crystal & method & remark & result \\
\hline
interface of SrZr$_{0.5}$Ti$_{0.5}$O$_3$ with La$_{0.5}$Bi$_{0.5}$Al$_{0.25}$In$_{0.75}$O$_3$, coherently strained to (001)-oriented KNbO$_3$ & an ML model of a dielectric-dependent hybrid+SOC & this method failed a lab check & ΔE$_c$ (La$_{0.5}$Bi$_{0.5}$Al$_{0.25}$In$_{0.75}$O$_3$ relative to SrZr$_{0.5}$Ti$_{0.5}$O$_3$) 0.32 eV \\
interface of Sr$_{0.5}$Pb$_{0.5}$HfO$_3$ with SrZrO$_3$, coherently strained to (001)-oriented KNbO$_3$ & an ML model of a dielectric-dependent hybrid+SOC & this method failed a lab check & ΔE$_c$ (SrZrO$_3$ relative to Sr$_{0.5}$Pb$_{0.5}$HfO$_3$) 0.81 eV \\
interface of β-Al$_{0.75}$In$_{0.5}$Ga$_{0.75}$O$_3$ with β-Al$_{0.25}$Ga$_{1.75}$O$_3$, coherently strained to (001)-oriented β-AlIn$_{0.25}$Ga$_{0.75}$O$_3$ & an ML model of a dielectric-dependent hybrid+SOC & this method failed a lab check & ΔE$_c$ (β-Al$_{0.25}$Ga$_{1.75}$O$_3$ relative to β-Al$_{0.75}$In$_{0.5}$Ga$_{0.75}$O$_3$) 0.18 eV \\
interface of PbTiO$_3$ with SrSn$_{0.25}$Ti$_{0.75}$O$_3$, coherently strained to (001)-oriented LaInO$_3$ & an ML model of a dielectric-dependent hybrid+SOC & this method failed a lab check & ΔE$_c$ (SrSn$_{0.25}$Ti$_{0.75}$O$_3$ relative to PbTiO$_3$) 0.22 eV \\